Estimated by a model fitted to DFT

| compound | system | theory | remark | Ec − ε(+2/+1) [eV] |
|---|---|---|---|---|
| m-HfO₂ | interstitial chromium atom paired with magnesium substituting for hafnium | estimated HSE | shallow levels aren't counted | 3.89 |